Estimates, from a fitted model

For each compound: ML-estimated band-gap energy [electron-volts]; ML-estimated thermal conductivity [W/(m K)]; ML-estimated shear modulus [GPa]
BSb₀.₀₃P₀.₉₇ | 2.1 195 150
BaCo₂Ge₂O₇ | 2.9 2.39 37
Cs₃Tb₂Br₀.₀₁Cl₈.₉₉ | 6.5 0.68 9
Mg3PN (Pm-3m) | 1.6 6.7 78
Ba₂MgTe₀.₉₄Mo₀.₀₆O₆ (P2₁/c, no. 14) | 3.3 4.16 78
Na₃Nb₃(BO₆)₂ | 3.8 2.21 49
CuGeH₂S₀.₂O₃.₈ | 3.1 1.84 23
Ba₀.₄Hg₀.₆Fe₁.₇₉Se₃ | 0.47 1.00 16
CdAg₂GeSe₄ | 1.4 0.55 14
Hg(YO₂)₂ | 3.5 3.20 46
CaZr₀.₇₅Ti₀.₂₅GeO₅ | 3.9 2.41 50
Sn₀.₈Ge₀.₂S | 1.3 0.88 20
Cu₆AsClO₅ | 2.1 1.32 22
Cs₃Er₁.₉Sb₀.₁Br₉ (P3̄m1, no. 164) | 4.4 0.445 7.9
Ta₂Cu₃O₈ | 2.5 3.61 49
Rh₀.₀₁C₀.₉₉ | 4.5 931 420
Y₂TiZnO₆ | 3.6 2.56 77
Sm(NaSe)₃ | 2.5 1.53 18
Ga₁.₉₃Sn₀.₀₇O₃ | 4.9 8.5 79
KLu₇S₁₁ | 2.4 2.33 29
AlAs₀.₃Sb₀.₇ | 1.6 20.2 34
La₂Bi₉Br₃O₂₀N₂ | 2.7 0.78 24
Sr₂SnP | 0.60 1.57 23
Sr₆HfO₈ | 5.1 2.69 60
LiInGe₂Se₆ | 2.2 1.04 15
Cu₂Tm₂SnS₆ | 1.5 1.31 30
NaBr₀.₈F₀.₂ | 7.1 2.07 13
K₃.₅Na₀.₅BaAs₂ (R3̄m, no. 166) | 1.1 0.75 10
Rb₀.₈K₀.₂Br | 6.8 1.65 6.8
LiTaSe₂O₇ | 4.4 1.78 33
Rb2ZnSe2 | 3.4 1.03 10
Ba₂.₇Sr₀.₃V₄O₁₃ | 2.9 1.93 20